Estimates from a network trained on simulations for materials that may not exist (not calculations):

## film of a-Dy0.6Y0.4O1.5 on 4H-SiC
ML-r2SCAN with hybrid band edges results
remark: a learned potential made the glass; this method failed a lab check; 4f levels left out
electron injection barrier: -0.20 eV

## film of a-Ti0.6Lu0.4O1.8 on GaN
ML-r2SCAN with hybrid band edges results
remark: a learned potential made the glass; this method failed a lab check
electron injection barrier: 0.90 eV

## film of a-Be0.9Ho0.1O1.05 on 4H-SiC
ML-r2SCAN with hybrid band edges results
remark: a learned potential made the glass; this method failed a lab check; 4f levels left out
electron injection barrier: 1.71 eV

## amorphous Sn0.6Si0.4O2 on 4H-SiC
ML-r2SCAN with hybrid band edges results
remark: a learned potential made the glass; this method failed a lab check
electron injection barrier: -0.93 eV